Approximate values: calculated results with some random noise added.

Question: For a complex of a substitutional B impurity at the Si site and antisite Si on the Hf sublattice in hafnon (HfSiO4), what is the lowest energy found relative to the nearest pair (charge -1, 4.65 Å apart) in approximate r2SCAN? Answer: about 1.03 eV.
The approximate r2SCAN lowest energy found relative to the nearest pair (charge -2, 4.63 Å apart) for a complex of a substitutional N impurity at the O site and a substitutional Sc impurity at the Zr site in monoclinic ZrO2 is 0.0 eV.
We report the approximate r2SCAN lowest energy found relative to the nearest pair (charge 0, 4.94 Å apart) for a complex of a substitutional K impurity at the Sn site and a substitutional Y impurity at the Sn site in α-SnO as 0.26 eV.
The predicted lowest energy found relative to the nearest pair (charge -1, 4.27 Å apart) for C on O's site next to Nb on Zr's site in monoclinic ZrO2 (P21/c), using approximate r2SCAN, is 0.97 eV.
In the case of a complex of substitutional Al and substitutional Ga in diamond cubic Si (Fd-3m, cubic), the lowest energy found relative to the nearest pair (charge -2, 4.52 Å apart) from approximate r2SCAN is -0.5 eV.
Approximate r2SCAN | a complex of a substitutional Lu impurity at the Hf site and an O vacancy defect in baddeleyite-type HfO2 | lowest energy found relative to the nearest pair (charge +1, 4.28 Å apart) | 0.54 eV
With the approximate r2SCAN functional, the lowest energy found relative to the nearest pair (charge 0, 4.17 Å apart) for a complex of a substitutional C impurity at the O site and an O vacancy defect in monoclinic HfO2 (P2_1/c, monoclinic) works out to about 1.33 eV.
Within the approximate r2SCAN approximation, the lowest energy found relative to the nearest pair (charge -1, 5.35 Å apart) for a complex of a substitutional Al impurity at the Y site and a substitutional Ca impurity at the Y site in cubic Y2O3 takes the value about -0.02 eV.
Our approximate r2SCAN estimate of the lowest energy found relative to the nearest pair (charge +2, 2.52 Å apart) for a complex of substitutional As and substitutional As in diamond (C) is about -2.0 eV.
Method: approximate r2SCAN; property: lowest energy found relative to the nearest pair (charge +1, 5.45 Å apart); structure: a complex of substitutional In and substitutional Se in diamond cubic Si (Fd-3m, cubic); value: 0.9 eV.
The lowest energy found relative to the nearest pair (charge +1, 4.16 Å apart) obtained with approximate r2SCAN for a complex of a substitutional Zn impurity at the Al site and an O vacancy defect in alpha-Al2O3 is 0.62 eV.
In the case of a complex of a substitutional Hf impurity at the Ga site and a substitutional Si impurity at the Ga site in beta-Ga2O3 (C2/m, monoclinic), the lowest energy found relative to the nearest pair (charge +2, 4.47 Å apart) from approximate r2SCAN is 0.1 eV.
Approximate r2SCAN puts the lowest energy found relative to the nearest pair (charge -2, 4.68 Å apart) for Li on Zn's site next to Li on Zn's site in InGaZnO4 (P2/m, an ordered alloy) at about 0.03 eV.
As for a complex of substitutional Al and substitutional As in diamond (C), the lowest energy found relative to the nearest pair (charge 0, 2.95 Å apart) with approximate r2SCAN comes out at -1.21 eV.
